Please note that all values here are machine-learned estimates of the indicated method's results, not actual calculations or measurements. Some random noise has been added.

Applied to the (N_i + Cr_i) complex in diamond cubic silicon, ML-predicted HSE gives the binding energy for neutral defects (isolated defects minus complex) as about 1.6 eV.
For interstitial Cr next to interstitial Zr in diamond cubic Si (Fd-3m), the ML-predicted HSE binding energy Eb (neutral defects, energy released on pairing) is 1.2 eV.
Applied to an extra hafnium atom between lattice sites trapped by a vacancy decorated with one Si on adjacent substitutional sites in diamond-cubic Ge (Fd-3m), ML-predicted HSE gives the sequential binding energy (energy with which the preformed neutral cluster holds one further neutral interstitial) as about 3.6 eV.
Entry for the Pt–Cu complex (PtSi–CuSi) in diamond cubic Si: ML-predicted HSE association energy for neutral pair from neutral constituents (isolated defects minus complex) = 0.6 eV.
The ML-predicted HSE number for the interstitial-to-cluster binding energy of the defect in silicon-I made by adding boron at an interstitial site to a dopant-vacancy complex of composition Ge3V (remark: all defects neutral) is 6.8 eV.
According to ML-predicted HSE, the pairing energy for neutral pair from neutral constituents (positive = bound) for La on Si's site next to Re on Si's site in diamond cubic Si (Fd-3m) equals about 2.34 eV.
The E$_{bind}$ (neutral defects, positive means attraction) obtained with ML-predicted HSE for the Na$_\text{Ge}$–Au$_\text{i}$ complex in germanium (Ge) is 3.39 eV.
The value we adopt for the ML-predicted HSE binding energy (positive if they attract) (between neutral defects) of a defect pair of a substitutional sodium dopant and a substitutional indium dopant in diamond-cubic germanium is 0.87 eV.
Modelling a complex of Na in an interstitial position and O in an interstitial position (Na_i–O_i) in diamond-cubic Ge with ML-predicted HSE, one finds that the E_bind (neutral defects, positive means attraction) is about 1.15 eV.
ML-predicted HSE puts the binding energy of the complex for neutral defects (positive = bound) for Cd on Si's site next to Sn on Si's site in zinc-blende SiGe (F-43m, an ordered alloy) at 0.17 eV.
